Surrogate-model predictions for possibly hypothetical materials (not simulated directly)

When CsRbZnGeSe4 [#3] is calculated with ML-r2SCAN+rVV10, the effective mass of a hole (m*_h) is 1.46 mₑ.
We ran ML-r2SCAN on calcium tantalum nitride (Ca2TaN3) [#15] and found that its effective mass of a hole (m*_h) is 1.01 mₑ.
When C12H12Na2O14Cs2 [#2] is calculated with ML-r2SCAN+rVV10, the effective mass of a hole (m*_h) is 11.2 mₑ.
We ran ML-r2SCAN+rVV10 on GeH16C20S2N4 [C2/m] and found that its effective mass of a hole (m*_h) is 5.8 mₑ.
We ran ML-r2SCAN on rubidium calcium aluminum hydride (Rb4CaAlH7) [#87] and found that its effective mass of a hole (m*_h) is 2.25 mₑ.
We ran ML-r2SCAN on KFeSi3O8 [P3] and found that its effective mass of a hole (m*_h) is 12.5 mₑ.
We ran ML-r2SCAN on Ba2SnRuO6 [P213] and found that its effective mass of a hole (m*_h) is 5.7 mₑ.
We ran ML-r2SCAN on Ba3H5I [#63] and found that its effective mass of a hole (m*_h) is 0.81 mₑ.